Machine-learning estimates, not calculations

Q: What does surrogate HSE06 give for O on the C sublattice immediately neighbouring the S_C substitutional defect in zinc-blende SiC (remark: shallow levels aren't counted)?
A: The transition level above valence band (+4/+2) is 0.7 eV.

Q: What does estimated HSE06 give for the Ba_Hf-C_Hf pair in monoclinic HfO2?
A: The binding energy in the neutral charge state is 2.4 eV.